Surrogate-model predictions for real and hypothetical materials (not simulated directly)

compound	space group	theory	modulus of elasticity in shear [GPa]
orthorhombic CoNi₅Au₅CdH₆	Pmmm	ML-r2SCAN	42.1
monoclinic Zn₂UO₂(PO₄)₂	C2/m	ML-r2SCAN	33.6
ScP7	P21/c	ML-r2SCAN	51
WP3O9	Cc	ML-r2SCAN	31.2
cubic Y₃BBi	Pm3̄m	ML-r2SCAN	50
orthorhombic Mg₂GaGeSiAs₅	C222₁	ML-r2SCAN+rVV10	32.5
cubic MgMn₃O₄	P4̄3m	ML-r2SCAN+U	31.4
HfPt3S8	Fd-3m	ML-r2SCAN+rVV10	28.7